ZnFe4SiO8 (No. 44)
functional: ML-r²SCAN+U
remark: without LO-TO splitting
highest-frequency Γ mode without LO–TO splitting: 843 cm^-1

K2Zr(AlO3)2 (No. 166), at 300 kelvin
functional: ML-DFT-r2SCAN
lattice thermal conductivity without isotope scattering: 7 W m⁻¹ K⁻¹

amorphous Si62La33Ti5 oxide
functional: ML-DFT-r2SCAN
remark: a learned potential made the glass
energy of formation (E_form): -3.2 eV/atom

WZr2C3 (R32)
functional: ML-DFT-r2SCAN
bulk elastic modulus: 281 GPa

non-crystalline Si0.47Ta0.32Al0.21O2.055
functional: an ML model of a learned potential
dens.: 3.8 g/cc

Ti3V/HfO2 interface
functional: ML-DFT-r2SCAN
remark: a learned potential made the glass
rigid work of separation: 4.2 J/m^2

GaAlSi2As2 (No. 186), Mg incorporated on the Ga sublattice
functional: ML-DFT-HSE06
remark: further charges may be stable
acceptor level (0/-) above E_v: 0.0 eV

tetragonal Zr2Ni(101) grown on ilmenite-type CaSnO3(0001)
functional: ML-r²SCAN+rVV10
remark: this method failed a lab check
work of separation: 2.1 J/m^2

orthorhombic perovskite PrRuO3
functional: ML-r²SCAN, quasi-harmonic to first order
α_V/3 at 300 K (r2SCAN): 7 ×10⁻⁶ K⁻¹

Zn0.1875Cd0.8125Se/Zn0.25Mg0.75Se, coherently strained to (001)-oriented Zn0.75Cd0.25Se
functional: ML-HSE06 with spin–orbit coupling
remark: this method failed a lab check
E_v(first layer) - E_v(second layer): 0.7 eV

Bi2Te3 (No. 166), Sn incorporated on the Bi sublattice
functional: ML-r²SCAN+rVV10 with HSE06 band edges
remark: further charges may be stable
donor level (+/0) above E_v: 0.3 eV

non-crystalline Zr0.63Ga0.37O1.815
functional: ML-r²SCAN+rVV10
remark: a learned potential made the glass
Young's modulus E: 130 GPa

P3121 AlPO4(10-10) on I-42m Zr3GeO8(101)
functional: ML-r²SCAN+rVV10
remark: this method failed a lab check
work of separation: 1.3 J/m^2

SiO2/HfO2 (amorphous, oxide dipole layer with La/Zr = 75/25)
functional: ML-DFT-r2SCAN
remark: a learned potential made the glass; this method failed a lab check; the HfO2 is largely crystalline
ΔVt: -0.52 V

HfB5Pt6 (No. 65)
functional: ML-DFT-r2SCAN
bare plasma frequency ω_pl: 4.8 eV

Pr3CCl5 (C2/m), neutral Pr vacancy, Pr-rich
functional: ML-r²SCAN+rVV10
formation energy E_f: 4.1 eV